Machine-learning estimates, not calculations

Formula & Case & Method & Migration enthalpy [eV] \\
\hline
ZrO2 & C(i)^-2, tetragonal & ML-r2SCAN & 1.48 \\